According to ML-r2SCAN, Ca2CuAu3 (P3m1) has an incompressibility of 68 GPa.

At the ML-r2SCAN level, BiAlMo2Nb4 (Pmmm) shows an incompressibility of 181 GPa.

At the ML-r²SCAN+rVV10 level, C18H20N8O2Pd (P-1) shows an incompressibility of 13.7 GPa.

At the ML-r2SCAN level, HfMn$_{3}$Sb$_{4}$Mo (Cm) shows an incompressibility of 67 GPa.